orthorhombic PtRb₂O₃ in Pnma, no. 62 | ML-HSE06 | predicted smallest direct band-gap energy Eg,dir 2.4 eV
monoclinic Fe₂Cd₂NaF₁₀ in C2/c, no. 15 | ML-r2SCAN | predicted smallest direct band-gap energy Eg,dir 0.4 eV